FrNaF5 in Immm / ML-r2SCAN meta-GGA / effective mass of a hole (m*h) 5 m₀